Machine-learning estimates, not calculations

Q: What does ML-estimated r²SCAN+rVV10 give for Lu(0001) (P63/mmc) on a Li3Sb(111) (Fm-3m) substrate (remark: this method failed a lab check: work of separation)?
A: The ideal work of separation is 1.22 J/m^2.

Q: What does ML-estimated r²SCAN+rVV10 give for SrSnO3(010) (Pnma) on a SrTiN2(001) (P4/nmm) substrate?
A: The ideal work of separation is 3.05 J/m^2.

Q: What does ML-estimated r²SCAN+rVV10 give for Cu(100) (Fm-3m) on a TiN(100) (Fm-3m) substrate?
A: The ideal work of separation is 1.76 J/m^2.

Task: estimate the ML-estimated r²SCAN+rVV10 result for Ag(111) (Fm-3m) on a Ca4Bi2O(001) (I4/mmm) substrate (remark: this method failed a lab check: work of separation).
Answer: ideal work of separation 0.98 J/m^2

Q: What does ML-estimated r²SCAN+rVV10 give for MoN(11-20) (P63mc) on a TiAl(101) (P4/mmm) substrate?
A: The ideal work of separation is 4.84 J/m^2.

Task: estimate the ML-estimated r²SCAN+rVV10 result for Fe3Al2Si4(001) (Cmcm) on a TiRe(110) (Pm-3m) substrate.
Answer: ideal work of separation 4.71 J/m^2

Task: estimate the ML-estimated r²SCAN+rVV10 result for Pm-3n V3Sn(100) on R-3m Bi2Se3(0001) (remark: this method failed a lab check: work of separation).
Answer: ideal work of separation 2.13 J/m^2

Q: What does ML-estimated r²SCAN+rVV10 give for In(001) (I4/mmm) on a Te2O5(001) (P21) substrate (remark: this method failed a lab check: work of separation)?
A: The ideal work of separation is 0.84 J/m^2.